Machine-learning estimates, not calculations

We ran estimated r2SCAN+rVV10 on cubic Ac(110) on a cubic ZrB₁₂(100) substrate and found that its work of separation is 2.65 J/m².